# ML estimates for known or invented materials (not calculations)

When monoclinic Zr3Sn4N2 in No. 5 is calculated with ML-r2SCAN meta-GGA, the volume-normalised absorption cross-section of a small spherical particle in water over 700–1350 nm is 4.17 μm²/μm³. We ran ML-r2SCAN+rVV10 with HSE06 band edges on a Na vacancy in monoclinic NaGaTeSe in No. 9 (in the growth that favours it most) (remark: further charges may be stable) and found that its charge-state 0 formation energy (EF at the VB maximum) is 1.14 eV. We ran ML-r2SCAN meta-GGA on SrAl2Ge2O8 in P-3 and found that its effective hole mass for density of states calculations is 16.4 m_0. When tetragonal MnGaSb2 in No. 115 is calculated with ML-r2SCAN meta-GGA, the imaginary part of the dielectric constant due to interband transitions at 2 eV is 9.9.